Calculated results with some random noise added

| Compound | Space group | System | Functional | Remark | Result |
|---|---|---|---|---|---|
| GaAs | - | La interstitial [+3], zinc-blende | approximate r2SCAN | - | long-range migration barrier (in all three dimensions) 1.33 eV |
| 3C-SiC | - | Ta interstitial in charge state +1 | approximate r2SCAN | r2SCAN's barrier changed by -0.30 eV from the smaller supercell to the larger, so it may not be converged in the cell's size; In r2SCAN, at the lowest form, the triplet lies only +0.33 eV from the closed shell before it relaxes, and it has a path only in the smaller cell | migration barrier (in all three dimensions) 1.43 eV |
| wurtzite AlN | P63mc | single C atom replacing N directly beside C substituting for N | approximate HSE06 | C_N–C_N(+4) may not be converged; C_N–C_N(+3) may not be converged | distance of the +4/+3 level below the conduction band 5.03 eV |
| wurtzite GaN | - | Fe on the Ga site paired with interstitial Be | approximate HSE06 | - | binding energy (positive if they attract) (Fermi level at mid-gap) 0.71 eV |
| zinc-blende ZnSe | - | complex of Cl in place of one Se atom and N substituting for Se | approximate HSE06 | - | pair binding energy at total charge 0 0.74 eV |
| cubic In2O3 | - | complex of one Zn atom in place of a host In atom and a single Ge atom replacing In at nearest-neighbour separation | approximate HSE06 | - | charge transition level (+1/0) below the conduction band minimum 2.13 eV |
| α-Al2O3 | - | Ca on Al's site next to a vacancy of O | approximate HSE06 | - | energy of the +1/0 transition above the valence band top 4.01 eV |
| diamond | - | substitutional Be on the C sublattice next to a N_C substitution | approximate HSE06 | - | +1/0 charge-state transition energy above the VBM 0.32 eV |
| Ir | Fm-3m | substitutional Nb on the Ir sublattice diffusing with a Ir vacancy, fcc | approximate r2SCAN | - | energy barrier for diffusion (excluding formation) (in all three dimensions) 2.35 eV |
| polar orthorhombic HfO2 | - | Mg_Hf-Y_Hf pair | approximate HSE06 | the host may rearrange around Mg_Hf(0) | E_B (neutral) 0.99 eV |
| 2H-MoS2 | P63/mmc | substitutional tungsten on the molybdenum sublattice beside nitrogen in place of one sulfur atom | approximate HSE06 | - | binding energy (positive if they attract) (Fermi level at the conduction band's bottom) -0.43 eV |
| monoclinic ZrO2 | - | first-neighbour pair formed by Ti on the Zr sublattice and the N-on-O substitution | approximate HSE06 | - | binding energy for all-neutral constituents 0.37 eV |